Surrogate-model predictions for real and hypothetical materials (not calculations):

With ML-r²SCAN+rVV10, we obtain for Na₆CaBr₈ in Fm3̄m, #225 a m_h* of 2.85 m_0. With ML-r²SCAN+rVV10, we obtain for zinc antimonite (ZnSb₂O₄) in C2/m, #12 a m_h* of 1.60 m_0. Calculations on RaGeF₆ in F4̄3m, #216 with ML-r2SCAN meta-GGA yield a m_h* of 7.9 m_0. With ML-r2SCAN meta-GGA, we obtain for Li₆SbS₅At in P1, #1 a m_h* of 1.85 m_0. Calculations on ZnAl₄P₂Se₄ in C222, #21 with ML-r²SCAN+rVV10, without spin-orbit coupling, averaged at 300 K, over all directions yield a mean hole effective mass m_h* of 0.93 m_0. Calculations on PbMnCl6 in C2/c with ML-r²SCAN+U+rVV10 yield a m_h* of 3.3 m_0. With ML-r2SCAN meta-GGA, we obtain for Ca₂Hf₃MgSb₆O₁₈ in P1̄, #2 a m_h* of 3.06 m_0. Calculations on Ba3CaP2N6 in Pc with ML-r2SCAN meta-GGA yield a m_h* of 2.09 m_0. With ML-r2SCAN meta-GGA, we obtain for Ag₃Y₃SnS₈ in R3̄m, #166 a m_h* of 0.72 m_0. Calculations on Cs₂AlGaPo₄ in Immm, #71 with ML-r2SCAN meta-GGA yield a m_h* of 0.80 m_0. With ML-r2SCAN meta-GGA, we obtain for Cs₂Ca₂(CO₃)₃ in I2₁3, #199 a m_h* of 14.2 m_0. With ML-r²SCAN+rVV10, we obtain for BaLaAgSe₃ in Cmcm, #63 a m_h* of 0.98 m_0.